Properties predicted by machine learning (not simulated directly).

With ML-r²SCAN+rVV10 with HSE06 band edges, we obtain for a TaAs(001) [I4$_{1}$md] contact on GeO$_{2}$(100) [P4$_{2}$/mnm] (remark: this method failed a lab check) an electron barrier of -0.02 eV.
With ML-r²SCAN+rVV10 with HSE06 band edges, we obtain for P213 RhSi(100) on I41/amd TiO2(112) (remark: this method failed a lab check) an electron barrier of 0.22 eV.
Calculations on a RuB$_{2}$(110) [Pmmn] contact on MoO$_{3}$(100) [Pnma] with ML-r²SCAN+rVV10 with HSE06 band edges (remark: this method failed a lab check) yield an electron barrier of 0.24 eV.
Calculations on a LaCd(100) [Pm$\bar{3}$m] contact on BeSe(100) [F$\bar{4}$3m] with ML-r²SCAN+rVV10 with HSE06 band edges (remark: this method failed a lab check) yield an electron barrier of 1.05 eV.
With ML-r²SCAN+rVV10 with HSE06 band edges, we obtain for a ZrTe$_{3}$(10$\bar{1}$) [P2$_{1}$/m] contact on AgAlSe$_{2}$(103) [I$\bar{4}$2d] (remark: this method failed a lab check) an electron barrier of 1.08 eV.
With ML-r²SCAN+rVV10 with HSE06 band edges, we obtain for a MoSi$_{2}$(101) [I4/mmm] contact on P(010) [Cmce] (remark: this method failed a lab check) an electron barrier of 0.24 eV.
Calculations on a C(0001) [P6$_{3}$/mmc] contact on ScVO$_{4}$(101) [I4$_{1}$/amd] with ML-r²SCAN+rVV10 with HSE06 band edges (remark: this method failed a lab check) yield an electron barrier of 1.45 eV.
With ML-r²SCAN+rVV10 with HSE06 band edges, we obtain for a SrRuO$_{3}$(010) [Pnma] contact on BAs(100) [F$\bar{4}$3m] (remark: this method failed a lab check) an electron barrier of 1.47 eV.
With ML-r²SCAN+rVV10 with HSE06 band edges, we obtain for a PtGe(011) [Pnma] contact on ScF$_{3}$(110) [Pm$\bar{3}$m] (remark: this method failed a lab check) an electron barrier of 2.14 eV.
Calculations on I4/mmm La2BiO2(103) on Pnma GeSe(100) with ML-r²SCAN+rVV10 with HSE06 band edges (remark: this method failed a lab check) yield an electron barrier of 0.50 eV.
Calculations on a Ni$_{2}$B(211) [I4/mcm] contact on ScAl$_{3}$N$_{4}$(010) [Cm] [wurtzite (11-20)] with ML-r²SCAN+rVV10 with HSE06 band edges (remark: this method failed a lab check) yield an electron barrier of 2.49 eV.
With ML-r²SCAN+rVV10 with HSE06 band edges, we obtain for an AuSn(10$\bar{1}$1) [P6$_{3}$/mmc] contact on PbSe(110) [Fm$\bar{3}$m], lattice match 2 (remark: this method failed a lab check) an electron barrier of -0.15 eV.
Calculations on Cmcm FeAl6(001) on P42/nmc ZrO2(001) with ML-r²SCAN+rVV10 with HSE06 band edges (remark: this method failed a lab check) yield an electron barrier of 0.82 eV.
With ML-r²SCAN+rVV10 with HSE06 band edges, we obtain for Pm-3m Sr3SnO(100) on F-43m ZnS(100) (remark: this method failed a lab check) an electron barrier of 1.02 eV.
Calculations on a FePd(100) [P4/mmm] contact on BaSiN$_{2}$(010) [Cmce] with ML-r²SCAN+rVV10 with HSE06 band edges (remark: this method failed a lab check) yield an electron barrier of 2.88 eV.
Calculations on Im-3m Mo(100) on Pnma PbBi2S4(001) with ML-r²SCAN+rVV10 with HSE06 band edges (remark: this method failed a lab check) yield an electron barrier of -0.13 eV.
Calculations on an Ag(100) [Fm$\bar{3}$m] contact on TiCoSb(110) [F$\bar{4}$3m] with ML-r²SCAN+rVV10 with HSE06 band edges (remark: this method failed a lab check) yield an electron barrier of 0.74 eV.
With ML-r²SCAN+rVV10 with HSE06 band edges, we obtain for an As(0001) [R$\bar{3}$m] contact on Ga$_{2}$AsP(100) [P$\bar{4}$m2] [zincblende (110)] (remark: this method failed a lab check) an electron barrier of 1.01 eV.
With ML-r²SCAN+rVV10 with HSE06 band edges, we obtain for a SrNb$_{4}$O$_{6}$(001) [P4/mmm] contact on CuInTe$_{2}$(001) [I$\bar{4}$2d] (remark: this method failed a lab check) an electron barrier of 0.66 eV.
With ML-r²SCAN+rVV10 with HSE06 band edges, we obtain for a Pt(111) [Fm$\bar{3}$m] contact on CuInS$_{2}$(101) [I$\bar{4}$2d] (remark: this method failed a lab check) an electron barrier of 0.38 eV.
Calculations on a CoSi$_{2}$(111) [Fm$\bar{3}$m] contact on BeAl$_{2}$O$_{4}$(100) [Pnma] with ML-r²SCAN+rVV10 with HSE06 band edges (remark: this method failed a lab check) yield an electron barrier of 4.59 eV.
With ML-r²SCAN+rVV10 with HSE06 band edges, we obtain for P63/mmc Zr(10-10) on Amm2 BaTiO3(100) (remark: this method failed a lab check) an electron barrier of 0.21 eV.
With ML-r²SCAN+rVV10 with HSE06 band edges, we obtain for a Pd$_{3}$S(001) [Cmcm] contact on Ca$_{4}$Sb$_{2}$O(001) [I4/mmm] (remark: this method failed a lab check) an electron barrier of 0.95 eV.
With ML-r²SCAN+rVV10 with HSE06 band edges, we obtain for a PrPt$_{2}$(111) [Fd$\bar{3}$m] contact on ScTaO$_{4}$(110) [P2/c] (remark: this method failed a lab check; 4f levels left out) an electron barrier of 1.39 eV.